# A fitted model's guesses for possibly hypothetical materials

| compound | symmetry | case | method | result |
|---|---|---|---|---|
| LaPt5Ga2 | Immm | neutral Pt vacancy, Pt-rich | ML-r2SCAN | E<sub>f</sub> 1.14 eV |
| La<sub>4</sub>U<sub>2</sub>V<sub>5</sub>Te<sub>10</sub> | P4/mmm, tetragonal | lanthanum vacancy (Va<sub>La</sub>) diffusion, path: the easiest | ML-r2SCAN+rVV10 on a learned potential's paths | E<sub>mig</sub> 1.93 eV |